Surrogate-model predictions

cubic KTaO3 (110)/cubic SnTe (110) junction by ML-r2SCAN+rVV10 => interfacial work of separation 0.51 J m-2
Fd-3m LaPt2(111) on P63/mmc WSe2(0001) by ML-r2SCAN+rVV10 (remark: this method failed a lab check: work of separation) => interfacial work of separation 1.2 J m-2